Surrogate-model predictions

We ran estimated r2SCAN+rVV10 on the Au(111) (Fm3̄m)/K₂PtCl₆(111) (Fm3̄m) interface (remark: this method failed a lab check: work of separation) and found that its W_sep is 0.5 J m⁻². We ran estimated r2SCAN+rVV10 on the TiAl₃(001) (I4/mmm)/SrMoO₄(001) (I4₁/a) interface (remark: this method failed a lab check: work of separation) and found that its W_sep is 1.5 J m⁻². We ran estimated r2SCAN+rVV10 on the TiGa₃(112) (I4/mmm)/Rh(110) (Fm3̄m) interface and found that its W_sep is 4.4 J m⁻². When the ScGe(001) (Cmcm)/Ba₄Sb₂O(001) (I4/mmm) interface is calculated with estimated r2SCAN+rVV10 (remark: this method failed a lab check: work of separation), the W_sep is 1 J m⁻².